Estimated by a model fitted to DFT

Formula & Functional & Remark & Work of separation [J/m²] \\
\hline
tetragonal BiOF(001) grown on cubic Y₂Ti₂O₇(100) & surrogate r2SCAN+rVV10 & - & 0.69 \\
Fd-3m LaRu2(111) on I4/mmm BaO2(001) & surrogate r2SCAN+rVV10 & this method failed a lab check: work of separation & 3.34 \\